Machine-learning estimates, not calculations

LaPd₃(100) [Pm-3m] on MoSe₂(0001) [P6₃/mmc] by estimated r2SCAN+rVV10 (remark: this method failed a lab check: work of separation) -> ideal work of separation 1.06 J/m^2
W(100) [Im-3m] on PbSe(111) [Fm-3m] by estimated r2SCAN+rVV10 (remark: this method failed a lab check: work of separation) -> ideal work of separation 2.68 J/m^2
Ca(001) on top of V₂O₅(001) by estimated r2SCAN+rVV10 (remark: this method failed a lab check: a work of adhesion's change between two substrates) -> ideal work of separation 3.42 J/m^2
P-62m SrP(10-10) on Pm-3m BaSnO3(110) by estimated r2SCAN+rVV10 -> ideal work of separation 2.04 J/m^2
P42/ncm AuI(001) on Pnnm FeAs2(010) by estimated r2SCAN+rVV10 -> ideal work of separation 0.25 J/m^2
Nb(110) [Im-3m] on NbIr₃(110) [Pm-3m] by estimated r2SCAN+rVV10 -> ideal work of separation 5.71 J/m^2
Fm-3m ZrB12(111) on F-43m ZnTe(111)A by estimated r2SCAN+rVV10 (remark: this method failed a lab check: work of separation) -> ideal work of separation 1.15 J/m^2
LaZn₅(10-10) [P6/mmm] on PtSi(011) [Pnma] by estimated r2SCAN+rVV10 -> ideal work of separation 2.79 J/m^2